| Formula | Symmetry | Method | mh* [m₀] |
|---|---|---|---|
| triclinic C₇H₉N₃O₄ | No. 2 | ML-r2SCAN+rVV10 | 9 |
| monoclinic LiTbP₄O₁₂ | No. 14 | ML-DFT-r2SCAN | 19 |
| tetragonal La₁₆Tc₇PdO₄₀ | No. 87 | ML-DFT-r2SCAN | 11 |
| monoclinic Ba₂Pa₆O₁₅(SeO₃)₂ | No. 12 | ML-DFT-r2SCAN | 4 |
| LiAgHgCl4 | P21/m | ML-r2SCAN+U+rVV10 | 2.3 |
| monoclinic K₃Mg₂NpS₆ | No. 12 | ML-DFT-r2SCAN | 10 |
| orthorhombic LaInO₃ | No. 73 | ML-r2SCAN+rVV10 | 2.6 |
| monoclinic IrRh₃W₂F₁₈ | No. 15 | ML-r2SCAN+U | 8 |